Estimates, from a fitted model

For each compound: ML-estimated band gap [eV]; ML-estimated enthalpy of formation ΔH_f [eV/atom]; ML-estimated atomic volume [Å³]; ML-estimated compression modulus [GPa]; ML-estimated coefficient of thermal conductivity [W/(m K)]
MnSb$_{0.94}$Bi$_{0.06}$S$_{2}$Br (space group C2/m): 1.74, -0.71, 23.5, 35.0, 0.98
BaCu$_{0.8}$Ag$_{0.2}$SeF: 2.83, -2.23, 20.9, 58, 1.18
AsCu$_{6}$OSe$_{5}$: 0.93, -0.24, 18.37, 63, 0.79
strontium lutetium tungsten oxide Sr$_{6}$Lu$_{2}$W$_{3}$O$_{18}$: 3.71, -3.09, 13.53, 132, 1.95
Cu3As0.7Sb0.3S4: 1.16, -0.25, 18.80, 78, 2.55
gallium bismuth oxide Ga$_{1.2}$Bi$_{0.8}$O$_{3}$: 2.66, -1.80, 13.06, 100, 3.63
rubidium magnesium arsenide RbMg$_{4}$As$_{3}$ (space group P4/mmm): 1.45, -0.78, 25.8, 31.3, 2.73
Na2Zn3S4: 3.57, -1.11, 20.2, 43.0, 1.93